ML estimates for real and hypothetical materials.

According to ML-r2SCAN meta-GGA, Cd₂ScPaO₆ in R3, rhombohedral has a formation energy with spin-orbit coupling of -2.83 eV/atom.
According to ML-r2SCAN meta-GGA, BaY4Ni2Ge8Ru in R3 has a size of the spin polarisation at Fermi level of 3.4 %.
According to ML-r2SCAN+rVV10, amorphous Ta7Te67S26 (remark: a learned potential made the glass) has a mean bond length of 2.644 Å.
According to ML-r2SCAN meta-GGA, Ta$_{4}$Nb$_{3}$In in Pmmm has a least unscreened plasma energy over polarisations of 3.63 eV.